Surrogate-model predictions

InTaO₄(010)/Cu(111) interface | ML-estimated r2SCAN+rVV10 (remark: this method failed a lab check: a work of adhesion's change between two substrates) | interfacial work of separation 1.38 J m⁻²
Pm-3m YAg(110) on R3m BaTiO3(11-20) | ML-estimated r2SCAN+rVV10 (remark: this method failed a lab check: work of separation) | interfacial work of separation 1.83 J m⁻²
trigonal Hf₂N₂S(011̄1)/cubic Rb₂Te(110) stack | ML-estimated r2SCAN+rVV10 | interfacial work of separation 0.38 J m⁻²
P63/mcm Sc5Ge3(10-10) on P4/mmm FePt(001) | ML-estimated r2SCAN+rVV10 | interfacial work of separation 3.88 J m⁻²
scheelite-type CaZnF₄(112)/orthorhombic Rb₂S₃(110) stack | ML-estimated r2SCAN+rVV10 | interfacial work of separation 0.54 J m⁻²
Ca(111) on SiO2(100) (rutile structure) | ML-estimated r2SCAN+rVV10 (remark: this method failed a lab check: a work of adhesion's change between two substrates) | interfacial work of separation 1.02 J m⁻²
hexagonal TiB₂(0001)/zinc-blende AlSb(111)B stack | ML-estimated r2SCAN+rVV10 (remark: this method failed a lab check: work of separation) | interfacial work of separation 3.56 J m⁻²
hexagonal La₁₀Si₈O₃(101̄0)/rutile IrO₂(101) stack | ML-estimated r2SCAN+rVV10 | interfacial work of separation 3.58 J m⁻²
orthorhombic MgGeN₂(010)/tetragonal SnO(001) stack | ML-estimated r2SCAN+rVV10 | interfacial work of separation 0.63 J m⁻²
cubic ScPt₃(100)/hexagonal Mg(0001) stack | ML-estimated r2SCAN+rVV10 | interfacial work of separation 3.84 J m⁻²
C15 MgCu₂(111)/cubic SrTl(111) stack | ML-estimated r2SCAN+rVV10 | interfacial work of separation 1.86 J m⁻²
β-W(100)/orthorhombic IrGe(001) stack | ML-estimated r2SCAN+rVV10 | interfacial work of separation 4.36 J m⁻²
orthorhombic CaSO₄(100)/tetragonal ZrO₂(101) stack | ML-estimated r2SCAN+rVV10 | interfacial work of separation 1.06 J m⁻²
cubic MgAu(110)/cubic ZrO₂(110) stack | ML-estimated r2SCAN+rVV10 (remark: this method failed a lab check: work of separation) | interfacial work of separation 1.33 J m⁻²
cubic PdCu₃(100)/trigonal CaMg₂As₂(0001) stack | ML-estimated r2SCAN+rVV10 (remark: this method failed a lab check: work of separation) | interfacial work of separation 1.75 J m⁻²
P6/mmm VB2(10-12) on P4/nmm SrHBr(001) | ML-estimated r2SCAN+rVV10 (remark: this method failed a lab check: work of separation) | interfacial work of separation 0.57 J m⁻²